In place of calculations or measurements, all entries below give a machine-learned model's estimate of what the named method would yield. Some random noise has been added.

For B substituting for Si at an interface site in the VIr (relaxed from COD 2310206)/Si(001) stack (remark: an idealized interface), the ML-r2SCAN interface segregation energy (lowest-energy interface site minus semiconductor bulk site) is about -0.89 eV.
If you need the segregation energy per atom (most stable interface position minus a position inside the semiconductor) for the Li_i defect at the boundary between Si(001) and a film of amorphous Mg0.8Al0.2O1.1 (remark: an idealized interface; a learned potential made the glass), ML-r2SCAN gives -1.6 eV.
The predicted bulk-to-interface transfer energy (dopant energy at the best interface site minus that in the semiconductor) for an extra Au atom between lattice sites sitting between the Rh film and the Ge(110) surface (remark: an idealized interface), using ML-r2SCAN, is -2.8 eV.
Method: ML-r2SCAN; property: segregation energy (minimum dopant energy over interface sites minus its energy within the semiconductor); structure: one Ge atom in place of a host Si atom at the interface of ScZn on Si(001) (remark: an idealized interface); value: -0.07 eV.
The entry for the S interstitial at the junction of ScPd3 and Si(111) (remark: an idealized interface) records the ML-r2SCAN best-site segregation energy (interface minus semiconductor interior) as about -2.0 eV.
ML-r2SCAN puts the segregation energy (negative when the best interface site is more stable than a site inside the semiconductor) for an extra Ta atom between lattice sites at the Sb/Si(001) interface (remark: an idealized interface) at -0.5 eV.
Checked the ML-r2SCAN dopant segregation energy (best interface site relative to the semiconductor interior, negative if the interface is preferred) for Ge at a site normally held by Si at the interface that Si(001) forms with V2B3 (remark: an idealized interface) and got -0.25 eV.
Within ML-r2SCAN, the dopant segregation energy (best interface site relative to the semiconductor interior, negative if the interface is preferred) for the N interstitial at the plane of contact between amorphous Hf0.7Ga0.3O1.85 and SiGe3(001) (remark: an idealized interface; a learned potential made the glass) comes to -2.1 eV.
In this work, the segregation energy (dopant energy at the best interface site minus that inside the semiconductor) for Ga occupying one Ge site at the interface of WSi2 on Ge(110) (remark: an idealized interface) at the ML-r2SCAN level is about -0.7 eV.
